Output of a DFT surrogate for real and hypothetical materials

In₀.₅Al₀.₂₅Ga₀.₂₅As–In₀.₁₈₇₅Al₀.₃₁₂₅Ga₀.₅As heterointerface, strained to GaAs (001) by ML-HSE06 with spin–orbit coupling (remark: this method failed a lab check) => conduction band offset of In₀.₁₈₇₅Al₀.₃₁₂₅Ga₀.₅As with respect to In₀.₅Al₀.₂₅Ga₀.₂₅As 0.28 eV
GaAsP (P fraction 0.5)–ZnMgS (Zn fraction 0.125) heterointerface, strained to Si₀.₇₅Ge₀.₂₅ (001) by ML-HSE06 with spin–orbit coupling (remark: this method failed a lab check) => conduction band offset of Zn₀.₁₂₅Mg₀.₈₇₅S with respect to GaAs₀.₅P₀.₅ 0.10 eV
InGaP (In fraction 0.3125)–In₀.₀₆₂₅Al₀.₈₇₅Ga₀.₀₆₂₅As heterointerface, strained to GaAs (110) by ML-HSE06 with spin–orbit coupling (remark: this method failed a lab check) => conduction band offset of In₀.₀₆₂₅Al₀.₈₇₅Ga₀.₀₆₂₅As with respect to In₀.₃₁₂₅Ga₀.₆₈₇₅P -0.05 eV
InAsP (P fraction 0.75)–Al₀.₆₂₅Ga₀.₃₇₅As₀.₄₃₇₅Sb₀.₅₆₂₅ heterointerface, strained to InP (001) by ML-HSE06 with spin–orbit coupling (remark: this method failed a lab check) => conduction band offset of Al₀.₆₂₅Ga₀.₃₇₅As₀.₄₃₇₅Sb₀.₅₆₂₅ with respect to InAs₀.₂₅P₀.₇₅ 0.87 eV
Cd0.25Mg0.75Se0.75Te0.25/In0.1875Al0.8125As0.375Sb0.625 on Hg0.25Mg0.75Se(001) by ML-HSE06 with spin–orbit coupling (remark: this method failed a lab check) => conduction band offset of In₀.₁₈₇₅Al₀.₈₁₂₅As₀.₃₇₅Sb₀.₆₂₅ with respect to Cd₀.₂₅Mg₀.₇₅Se₀.₇₅Te₀.₂₅ 0.41 eV
GaSb/InP0.5625Sb0.4375 on InAs(110) by ML-HSE06 with spin–orbit coupling (remark: this method failed a lab check) => conduction band offset of InP₀.₅₆₂₅Sb₀.₄₃₇₅ with respect to GaSb -0.45 eV
ZnCdSe (Zn fraction 0.5)–In₀.₇₅Al₀.₂₅As₀.₂₅P₀.₇₅ heterointerface, strained to InP (001) by ML-HSE06 with spin–orbit coupling (remark: this method failed a lab check) => conduction band offset of In₀.₇₅Al₀.₂₅As₀.₂₅P₀.₇₅ with respect to Zn₀.₅Cd₀.₅Se 0.27 eV
ZnCdSe (Zn fraction 0.4375)–Cd₀.₆₈₇₅Mg₀.₃₁₂₅S₀.₁₂₅Se₀.₈₇₅ heterointerface, strained to InP (001) by ML-HSE06 with spin–orbit coupling (remark: this method failed a lab check) => conduction band offset of Cd₀.₆₈₇₅Mg₀.₃₁₂₅S₀.₁₂₅Se₀.₈₇₅ with respect to Zn₀.₄₃₇₅Cd₀.₅₆₂₅Se 0.07 eV